Calculated results with some random noise added

At the approximate r2SCAN meta-GGA level, vacancy-assisted diffusion of substitutional chlorine on oxygen sites in θ-Al2O3 (C2/m, monoclinic) (q = +3) shows a migration barrier (along [0 1 0]) of 2.23 eV.
According to approximate HSE06 hybrid DFT, interstitial lanthanum diffusion in orthorhombic N2OSi2 (Cmc2_1, orthorhombic) (q = +3) has a migration barrier (along [0 0 1]) of 1.31 eV.